Surrogate-model predictions

{"formula": "Pna21 MgSiN2(010) on R-3 MgTiO3(01-12)", "xc": "ML-estimated r²SCAN+rVV10", "interfacial work of separation [J/m²]": 3.3}
{"formula": "Fm-3m NdTe(100) on Pnma Sr2Ge(100)", "xc": "ML-estimated r²SCAN+rVV10", "remark": "this method failed a lab check: work of separation", "interfacial work of separation [J/m²]": 0.6}
{"formula": "film of Nb3S4(10-10) [P63/m] on CaMg2N2(0001) [P-3m1]", "xc": "ML-estimated r²SCAN+rVV10", "remark": "this method failed a lab check: work of separation", "interfacial work of separation [J/m²]": 1.7}
{"formula": "film of Na3P(10-10) [P63/mmc] on Na3As(0001) [P63/mmc]", "xc": "ML-estimated r²SCAN+rVV10", "interfacial work of separation [J/m²]": 0.7}